A fitted model's guesses for real and hypothetical materials

Crystal  Space group  Functional  Shear modulus [GPa]
NiMn5(PO4)6  R3  ML-r2SCAN+U  55